According to ML-r2SCAN meta-GGA, a dilute Fe solute in Ti (space group Pm-3n) has a heat of solution from its element of 0.22 eV.
According to ML-r2SCAN meta-GGA, an amorphous SiO<sub>2</sub>/HfO<sub>2</sub> stack with an oxide layer whose cations are 75% beryllium and 25% niobium (remark: a learned potential made the glass; this method failed a lab check; the HfO2 is largely crystalline) has a threshold shift of 0.086 V.